Machine-learning estimates, not calculations

{"formula": "Ce(111)/BaSO4(100) (baryte structure) stack", "xc": "surrogate r2SCAN+rVV10", "remark": "this method failed a lab check: a work of adhesion's change between two substrates", "work of separation [J/m²]": 1}
{"formula": "cubic MgAu(111)/tetragonal In(001) stack", "xc": "surrogate r2SCAN+rVV10", "work of separation [J/m²]": 1.6}
{"formula": "tetragonal BaHBr(001)/cubic SrTe(100) stack", "xc": "surrogate r2SCAN+rVV10", "work of separation [J/m²]": 0.6}
{"formula": "orthorhombic MgB4(100)/cubic GaSb(111)B stack", "xc": "surrogate r2SCAN+rVV10", "work of separation [J/m²]": 1.1}
{"formula": "cubic Au(100)/hexagonal SrIn2P2(0001) stack", "xc": "surrogate r2SCAN+rVV10", "remark": "this method failed a lab check: work of separation", "work of separation [J/m²]": 2.3}
{"formula": "cubic GaAs(111)B/trigonal Nd2O3(0001) stack", "xc": "surrogate r2SCAN+rVV10", "work of separation [J/m²]": 0.9}
{"formula": "P-3m1 Ni2In3(10-10) on Cmc21 Al4CO4(110)", "xc": "surrogate r2SCAN+rVV10", "remark": "this method failed a lab check: work of separation", "work of separation [J/m²]": 0.7}
{"formula": "Im-3m V(110) on Cmcm LaRh(010)", "xc": "surrogate r2SCAN+rVV10", "work of separation [J/m²]": 2.8}